Surrogate-model predictions

Calculations on β-W(110) on top of orthorhombic InI(010) with estimated r2SCAN+rVV10 (remark: this method failed a lab check: work of separation) yield a separation work of 2 J/m2.
With estimated r2SCAN+rVV10, we obtain for Fd-3m ZnCr2O4(100) on Pm-3m RbAu(100) a separation work of 1.8 J/m2.
With estimated r2SCAN+rVV10, we obtain for hexagonal TaB₂(0001) on top of orthorhombic ScGe(111) a separation work of 3.7 J/m2.
Calculations on cubic KCl(110) on top of trigonal Te(101̄0) with estimated r2SCAN+rVV10 yield a separation work of 0.3 J/m2.
With estimated r2SCAN+rVV10, we obtain for hexagonal NbAu₂(112̄0) on top of tetragonal ZrSiS(001) a separation work of 1.4 J/m2.
Calculations on cubic HfRu(110) on top of cubic HfW₂(110) with estimated r2SCAN+rVV10 yield a separation work of 4.8 J/m2.
Calculations on cubic Nb₃Ge(100) on top of monoclinic PbTi₃O₇(100) with estimated r2SCAN+rVV10 (remark: this method failed a lab check: work of separation) yield a separation work of 2.1 J/m2.
With estimated r2SCAN+rVV10, we obtain for cubic CuI(110) on top of cubic Si(100) a separation work of 0.8 J/m2.
Calculations on cubic Ti₂C(110) on top of tetragonal AgInS₂(101) with estimated r2SCAN+rVV10 (remark: this method failed a lab check: work of separation) yield a separation work of 3.8 J/m2.
With estimated r2SCAN+rVV10, we obtain for Al(001) on TaN(001) (rock salt structure) (remark: this method has passed no lab check, and failed one on pairs that react) an ideal work of separation (W_sep) of 2.1 J/m2.
With estimated r2SCAN+rVV10, we obtain for cubic LuPd(110) on top of tetragonal Ta₂Si(112) a separation work of 3.3 J/m2.
With estimated r2SCAN+rVV10, we obtain for R-3m MoB2(10-14) on Pmc21 AlGaN2(010) [wurtzite (10-10)] (remark: this method failed a lab check: work of separation) a separation work of 2.4 J/m2.
Calculations on P63/mmc Ti(10-10) on Im-3m Ta(100) with estimated r2SCAN+rVV10 yield a separation work of 4.4 J/m2.
With estimated r2SCAN+rVV10, we obtain for D022 NbGa₃(112) on top of scheelite-type CaZnF₄(001) (remark: this method failed a lab check: work of separation) a separation work of 0.9 J/m2.
Calculations on orthorhombic Sr₂SnS₄(100) on top of wolframite InNbO₄(110) with estimated r2SCAN+rVV10 yield a separation work of 1 J/m2.
With estimated r2SCAN+rVV10, we obtain for TiSi₂(021) (Cmcm) on top of orthorhombic BaB₂Se₆(001) (remark: this method failed a lab check: work of separation) a separation work of 0.5 J/m2.